These calculated values have been blurred a little, so none is exact.

For B_i in the a-Ti<sub>0.50</sub>Si<sub>0.50</sub> layer of a contact to Si (site 1, coordination 2 Ti + 4 Si, wide sample #8), we find the approximate HSE06 + spin-orbit coupling impurity segregation energy from the bulk to be -0.61 eV.
Result for sample 2 of the contact of amorphous Ni<sub>0.50</sub>Si<sub>0.50</sub> on silicon with Si replaced by Sn at plane 4, site 1 (4 Si neighbours), approximate r²SCAN (VASP, relaxed, force limit: 0.01, spin orbit: False) level, impurity segregation energy from the bulk: 0.2 eV.
Estimated impurity segregation energy from the bulk for Ga for Si in plane 2 (site 2, with 1 Ti, 2 Ge and 2 Si as neighbours) at a contact of amorphous Ti0.50(Si,Ge)0.50 on Si0.5Ge0.5, sample 2 (approximate HSE06 + spin-orbit coupling): about -1.24 eV.
For the phosphorus interstitial at site 3 (2 Ti, 2 Ge and 2 Si neighbours) in an amorphous Ti<sub>0.50</sub>(Si,Ge)0.50 contact layer on Si<sub>0.5</sub>Ge<sub>0.5</sub> (sample 17), the impurity segregation energy from the bulk at the approximate r²SCAN (VASP, unrelaxed) level of theory is 0.05 eV.
For sample 1 of the contact of amorphous Ti<sub>0.50</sub>Ge<sub>0.50</sub> on germanium with Ge replaced by P at plane 2, site 2 (4 Ge neighbours), the impurity segregation energy from the bulk expected from approximate r²SCAN (VASP, unrelaxed, k points: 4) is about -0.5 eV.
Property: impurity segregation energy from the bulk; system: a substitutional indium impurity at the amorphous-Ti<sub>0.50</sub>Si<sub>0.50</sub>-on-Si contact (sample 11, atomic plane 1, Si site 1, first shell of 3 Ti and 3 Si); approximate r²SCAN (VASP, unrelaxed) value: -1.7 eV.
Within the approximate r²SCAN (VASP, unrelaxed) approximation, the impurity segregation energy from the bulk for Al for Si in the film (site 3, with 3 Ti, 1 Ge and 2 Si as neighbours) at a contact of amorphous Ti0.50(Si,Ge)0.50 on Si0.5Ge0.5, sample 17 takes the value -0.58 eV.
Entry for the amorphous Ti<sub>0.50</sub>(Si,Ge)0.50 contact to Si<sub>0.5</sub>Ge<sub>0.5</sub> with Ge replaced by Ga at film site 11 (neighbouring atoms 5 Ti, 2 Ge and 1 Si, sample 11): approximate r²SCAN (VASP, relaxed, force limit: 0.01) impurity segregation energy from the bulk = -0.18 eV.
We report the approximate HSE06 (VASP, unrelaxed, k points: 2) impurity segregation energy from the bulk for sample 6 of the Si<sub>0.5</sub>Ge<sub>0.5</sub>/amorphous Ti<sub>0.50</sub>(Si,Ge)0.50 junction with P in place of Si at site 3 of plane 1 (adjacent to 4 Ti and 2 Si) as -1.52 eV.
The approximate HSE06 + spin-orbit coupling number for the impurity segregation energy from the bulk of B substituting for Ge in plane 3 (site 5, 2 Ge and 2 Si neighbors) at the a-Ti<sub>0.50</sub>(Si,Ge)0.50/Si<sub>0.5</sub>Ge<sub>0.5</sub> interface, wide sample 7 is -0.3 eV.
The impurity segregation energy from the bulk obtained with approximate r²SCAN (VASP, relaxed, force limit: 0.01) for Ga substituting for Ge in plane 2 (site 5, 3 Ge and 1 Si neighbors) at the a-Ti<sub>0.50</sub>(Si,Ge)0.50/Si<sub>0.5</sub>Ge<sub>0.5</sub> interface, wide sample 9 is -0.45 eV.
Note that the approximate r²SCAN (VASP, relaxed, k points: 3) impurity segregation energy from the bulk for wide sample 4 of the Si/amorphous Ti<sub>0.50</sub>Si<sub>0.50</sub> interface with P in place of Si at site 6 of layer 1 (surrounded by 4 Ti and 3 Si) is -0.94 eV.
Estimated impurity segregation energy from the bulk for sample 2 of the Si<sub>0.5</sub>Ge<sub>0.5</sub>/amorphous Ti<sub>0.62</sub>(Si,Ge)0.38 junction with Si replaced by P at site 3 of plane 2 (neighbour shell of 1 Ti, 2 Ge and 2 Si) (approximate r²SCAN (VASP, relaxed, k points: 4)): -0.46 eV.
What does approximate HSE06 (VASP, unrelaxed, spin orbit: False) give for the impurity segregation energy from the bulk of the In-doped a-Ti<sub>0.50</sub>Si<sub>0.50</sub>/Si contact (wide sample 10, dopant on Si site 10 in the film, next to 4 Ti + 3 Si)? about -1.84 eV.
Note that the approximate r²SCAN (VASP, relaxed) impurity segregation energy from the bulk for Sn for Si in plane 1 (site 1, with 3 Ge and 1 Si as neighbours) at a contact of amorphous Ti0.50(Si,Ge)0.50 on Si0.5Ge0.5, sample 15 is -0.71 eV.
Note on sample 4 of the Si/amorphous Ti<sub>0.62</sub>Si<sub>0.38</sub> junction with Si replaced by Sn at site 7 of the film (neighbour shell of 7 Ti and 2 Si): impurity segregation energy from the bulk with approximate r²SCAN (VASP, relaxed, spin orbit: False) is about 0.81 eV.
